- BaPbCl4 (P4/mmm): ML-r2SCAN+rVV10 shifted to the HSE06 gap theoretical maximum power conversion efficiency of a 0.5 μm thick solar cell from direct absorption 0.0 %
- YVO4 (I41/a): ML-r²SCAN highest phonon frequency ω_max 918 cm^-1
- P-3m1 Sc2C(01-11) on Pm-3m HoHg(100): ML-r2SCAN+rVV10 ΔΦ (film relative to the substrate) -0.36 eV
- ZnCaVF7 (P21/c): ML-r2SCAN+U log-log slope of magnetic moment versus volume 0.03